ML estimates

compound & method & remark & density [g/cm³] \\
\hline
melt-quenched amorphous HfLaOx (Hf:La = 95:5) & ML-r²SCAN+rVV10 & a learned potential made the glass & 9.35 \\